# ML estimates

Calculations on monoclinic RhS4Th [P2/m] with ML-r²SCAN+rVV10 yield an elastic constant C12 of 40 GPa.